The (20-1) surface plane of MgMo3F20 (C2/m) (from the bulk band edges) was studied in ML-DFT-HSE06, where its ionization potential equals 11.6 eV.
Within ML-DFT-HSE06, the (001) surface plane of CrO3 (chromic anhydride) (P2_1/c) (from the bulk band edges) is found to have an ionization potential of 9.6 eV.